# Surrogate-model predictions (not simulated directly)

1. β-(AlxGa1−x)2O3 (x = 0.125)/β-Ga2O3 on β-Al1.5In0.25Ga0.25O3(010): an ML model of a dielectric-dependent hybrid+SOC (remark: this method failed a lab check) barrier height for holes going from the first layer to the second layer 0.0 eV
2. Nb9Si16C3(0001) (space group P-3): ML-r²SCAN surface energy per unit area 1.9 J m⁻²
3. tungsten (W) (space group Pm-3n), dilute Si solute: ML-r²SCAN heat of solution ΔH_sol from the pure element 0.2 eV
4. amorphous Ga23Ge4As31Se42: ML-HSE06 (remark: a learned potential made the glass) estimated band gap E_g excluding band-tail states 2.1 eV
5. Au2FeF8 (space group P2_12_12_1): ML-r²SCAN+U+rVV10 effective mass of holes 13 m₀
6. I4_1/amd TaBO4(110) with a Cmcm CaAg(010) overlayer: ML-r²SCAN+rVV10 (remark: this method failed a lab check) ideal work of separation 1.3 J m⁻²
7. ZnSe/AlAs on GaAs(001): ML-HSE06+SOC (remark: this method failed a lab check) barrier height for holes going from the first layer to the second layer -0.5 eV
8. HfTeNi6 (space group P4/mmm): ML-r²SCAN estimated E_g 0.0 eV
9. V6Pd3Cu (space group Cmmm): ML-r²SCAN+U ΔH_f -0.1 eV/atom
10. CdCl2 (space group P-3m1): ML-r²SCAN+rVV10 effective mass of holes 2.3 m₀
11. CuCa2Ge2O7 (space group P-42_1m): ML-r²SCAN effective mass of holes 10 m₀
12. BaBiO2(NO3) (space group Cm), Si on N's site: an ML model of the study of a defect (r²SCAN, against HSE06's band edges, with one trapped carrier's self-interaction removed) (remark: further charges may be stable) defect formation energy at mid-gap under the most favorable growth conditions 2.2 eV